Predictions of a model fitted to DFT for possibly hypothetical materials (not first-principles results):

1. RbLuO2(0001)/CaGa2As2(10-14) interface: ML-r2SCAN+rVV10 with HSE06 band edges conduction offset (film less substrate) 3.94 eV
2. YF3(010)/ZnGa2O4(110) interface: ML-r2SCAN+rVV10 with HSE06 band edges conduction offset (film less substrate) 3.42 eV
3. KO(110)/BaF2(111) interface: ML-r2SCAN+rVV10 with HSE06 band edges conduction offset (film less substrate) -0.28 eV
4. BaS(100)/BP(110) interface: ML-r2SCAN+rVV10 with HSE06 band edges conduction offset (film less substrate) 1.01 eV